Estimated by a model fitted to DFT

crystal & method & remark & result \\
\hline
P6/mmm YCo5 (0001)/F-43m LiAlSi (110) junction & ML-r²SCAN+rVV10 & this method failed a lab check: work of separation & interface separation energy 3 J/m² \\
Cu (001) on TiAl-terminated Ti3AlN (111) & ML-r²SCAN+rVV10 & this method has passed no lab check, and failed one on pairs that react & work of interfacial separation per unit area 4 J/m² \\
R-3m Bi (0001)/P63/mmc Ti2AlN (0001) junction & ML-r²SCAN+rVV10 & - & interface separation energy 1.7 J/m² \\
I4/mmm NbGa3 (101)/Pnma Ca2Sn (100) junction & ML-r²SCAN+rVV10 & this method failed a lab check: work of separation & interface separation energy 1.6 J/m² \\
F-43m CdTe (100)/R-3c MgCO3 (10-14) junction & ML-r²SCAN+rVV10 & - & interface separation energy 0.3 J/m² \\
I41/amd WB (001)/P3121 Te (10-10) junction & ML-r²SCAN+rVV10 & this method failed a lab check: work of separation & interface separation energy 1.5 J/m² \\
C2 Ni5Ge3 (100)/Cmmm Ta5B6 (010) junction & ML-r²SCAN+rVV10 & - & interface separation energy 5.2 J/m² \\
I-42d AgGaTe2 (101)/P21/m ZrS3 (001) junction & ML-r²SCAN+rVV10 & - & interface separation energy 0.2 J/m² \\
Fm-3m Ag (111)/Fm-3m PbS (111) junction & ML-r²SCAN+rVV10 & this method failed a lab check: work of separation & interface separation energy 0.6 J/m² \\
P63/mmc Al5C3N(0001) on Fm-3m PbSe(111) & ML-r²SCAN+rVV10 & - & interface separation energy 0.4 J/m² \\
P4/mmm TaRu(101) on Fm-3m Ir2P(100) & ML-r²SCAN+rVV10 & - & interface separation energy 5.9 J/m² \\
P4/mbm Mo3B2 (110)/P63/mmc Zr (0001) junction & ML-r²SCAN+rVV10 & - & interface separation energy 5.9 J/m² \\